Estimated by a model fitted to DFT

According to ML-predicted r²SCAN+rVV10, the cubic CoGa(110)/tetragonal CdAs2(100) interface (remark: this method failed a lab check: work of separation) has a work of separation per unit area of 1.5 J/m².
According to ML-predicted r²SCAN+rVV10, the B35 CoSn(10-10)/trigonal Se(10-10) interface (remark: this method failed a lab check: work of separation) has a work of separation per unit area of 1.8 J/m².